Surrogate-model predictions

Compound & Symmetry & Case & Theory & Remark & Result \\
\hline
cubic CaF$_2$ (calcium fluoride) & No. 225 & S-Al pair (S$_{\mathrm{F}}$–Al$_{\mathrm{Ca}}$) & ML-HSE & shallow levels aren't counted & trap level E$_t$ − E$_v$ (0/2−) 9.16 eV \\
monoclinic HfO2 & P21/c & interstitial Li next to interstitial O & ML-predicted HSE & shallow levels aren't counted & trap level E$_t$ − E$_v$ (+/−) 2.12 eV \\
cubic diamond (carbon) & - & Be-O pair (Be$_{\mathrm{i}}$–O$_{\mathrm{C}}$) & ML-HSE & shallow levels aren't counted & trap level E$_t$ − E$_v$ (2+/+) 0.38 eV \\
ZrSiO4 & I41/amd & Al on Si's site next to interstitial Ni & estimated HSE & shallow levels aren't counted & trap level E$_t$ − E$_v$ (+/0) 2.99 eV \\
quartz (silicon dioxide) & No. 154 & Sb-N pair (Sb$_{\mathrm{Si}}$–N$_{\mathrm{O}}$) & ML-predicted HSE & shallow levels aren't counted & trap level E$_t$ − E$_v$ (+/0) 1.69 eV \\
alpha-gallium(III) nitride & - & Mn-Be pair (Mn$_{\mathrm{i}}$–Be$_{\mathrm{Ga}}$) & ML-HSE & shallow levels aren't counted & trap level E$_t$ − E$_v$ (+/0) 2.21 eV \\
zincblende gallium(III) phosphide & No. 216 & Mg-F pair (Mg$_{\mathrm{Ga}}$–F$_{\mathrm{P}}$) & ML-predicted HSE & shallow levels aren't counted & trap level E$_t$ − E$_v$ (0/−) 1.47 eV \\
alpha-Al2O3 & R-3c & C on O's site next to Lu on Al's site & ML-HSE & shallow levels aren't counted & trap level E$_t$ − E$_v$ (0/−) 3.92 eV \\
monoclinic InGaZnO$_4$ (IGZO) & No. 10 & Be-Ag pair (Be$_{\mathrm{Ga}}$–Ag$_{\mathrm{In}}$), ordered alloy structure & ML-predicted HSE & shallow levels aren't counted & trap level E$_t$ − E$_v$ (+/0) 0.4 eV \\
monoclinic zirconium dioxide & No. 14 & Zn-Ga pair (Zn$_{\mathrm{Zr}}$–Ga$_{\mathrm{Zr}}$) & ML-predicted HSE & shallow levels aren't counted & trap level E$_t$ − E$_v$ (+/0) 0.53 eV \\
rutile germania & - & Zr-Na pair (Zr$_{\mathrm{Ge}}$–Na$_{\mathrm{Ge}}$) & ML-estimated HSE & shallow levels aren't counted & trap level E$_t$ − E$_v$ (2−/3−) 1.77 eV \\
diamond-cubic germanium & - & Cu-vacancy pair (Cu$_{\mathrm{i}}$–V$_{\mathrm{Ge}}$) & surrogate HSE & shallow levels aren't counted & trap level E$_t$ − E$_v$ (−/2−) 0.39 eV \\
wurtzite zinc(II) oxide & - & Te-S pair (Te$_{\mathrm{O}}$–S$_{\mathrm{O}}$) & surrogate HSE & shallow levels aren't counted & trap level E$_t$ − E$_v$ (2+/+) 0.55 eV \\
diamond cubic Si & Fd-3m & Pt on Si's site next to interstitial Si & ML-estimated HSE & shallow levels aren't counted & trap level E$_t$ − E$_v$ (0/−) 0.93 eV \\
zincblende indium(III) phosphide & No. 216 & F-Y pair (F$_{\mathrm{i}}$–Y$_{\mathrm{In}}$) & surrogate HSE & shallow levels aren't counted & trap level E$_t$ − E$_v$ (+/−) 0.31 eV \\
rhombohedral LAO & - & Zr-W pair (Zr$_{\mathrm{Al}}$–W$_{\mathrm{Al}}$) & surrogate HSE & shallow levels aren't counted & trap level E$_t$ − E$_v$ (0/−) 5.27 eV \\
wurtzite AlN & P63mc & As on N's site next to Y on Al's site & ML-predicted HSE & shallow levels aren't counted & trap level E$_t$ − E$_v$ (3+/2+) 0.63 eV \\
4H-silicon carbide & - & Mn-Ge pair (Mn$_{\mathrm{i}}$–Ge$_{\mathrm{Si}}$) & ML-predicted HSE & shallow levels aren't counted & trap level E$_t$ − E$_v$ (+/0) 2.04 eV \\
monoclinic ordered Hf$_{0.5}$Zr$_{0.5}$O$_2$ & No. 7 & Mn-F pair (Mn$_{\mathrm{i}}$–F$_{\mathrm{O}}$), ordered alloy structure & ML-HSE & shallow levels aren't counted & trap level E$_t$ − E$_v$ (0/2−) 5.13 eV \\
orthorhombic Si$_2$N$_2$O (disilicon dinitride oxide) & No. 36 & Cu-Ti pair (Cu$_{\mathrm{i}}$–Ti$_{\mathrm{Si}}$) & estimated HSE & shallow levels aren't counted & trap level E$_t$ − E$_v$ (−/2−) 6.04 eV \\
h-boron nitride & No. 194 & vanadium in an interstitial position neighboring substitutional In on the B site & ML-predicted HSE & shallow levels aren't counted & trap level E$_t$ − E$_v$ (2+/+) 1.8 eV \\
beta-silicon nitride & No. 176 & vanadium in an interstitial position neighboring antisite Si on the N sublattice & ML-predicted HSE & shallow levels aren't counted & trap level E$_t$ − E$_v$ (−/2−) 5.32 eV \\
zincblende zinc sulphide & No. 216 & Sn-Cl pair (Sn$_{\mathrm{Zn}}$–Cl$_{\mathrm{S}}$) & ML-HSE & shallow levels aren't counted & trap level E$_t$ − E$_v$ (3+/+) 1.14 eV \\
zinc-blende GaSb & F-43m & C on Sb's site next to a vacancy of Ga & ML-HSE & shallow levels aren't counted & trap level E$_t$ − E$_v$ (0/−) 0.02 eV \\